Estimated by a model fitted to DFT

Within surrogate r2SCAN+rVV10, a film of cubic Rb₂Se(110) on cubic CoCr₂O₄(110) is found to have a work of separation per unit area of 1.24 J m-2.

a film of tetragonal Ti₅Te₄(110) on WC-type MoP(101̄0) was studied in surrogate r2SCAN+rVV10, where its work of separation per unit area equals 1.33 J m-2.

Within surrogate r2SCAN+rVV10, a film of monoclinic TaAs₂(101̄) on tetragonal NbP(001) is found to have a work of separation per unit area of 3.31 J m-2.

a film of δ-NbN(100) on hexagonal Pm(0001) was studied in surrogate r2SCAN+rVV10, where its work of separation per unit area equals 2.34 J m-2.

a film of hexagonal Tm(101̄0) on tetragonal HfSiS(001) was studied in surrogate r2SCAN+rVV10, where its work of separation per unit area equals 1.97 J m-2.

a film of γ-Sr₂GeSe₄(100) on trigonal GaPO₄(101̄0) was studied in surrogate r2SCAN+rVV10, where its work of separation per unit area equals 0.77 J m-2.

Within surrogate r2SCAN+rVV10, Sc-terminated ScB₂(0001) (aluminium diboride structure) with a Sc(0001) overlayer (remark: this method has passed no lab check, and failed one on pairs that react) is found to have an interface separation energy of 2.77 J m-2.

Within surrogate r2SCAN+rVV10, a film of 1T'-MoTe₂(001) on hexagonal MnTe(101̄0) (remark: this method failed a lab check: work of separation) is found to have a work of separation per unit area of 0.26 J m-2.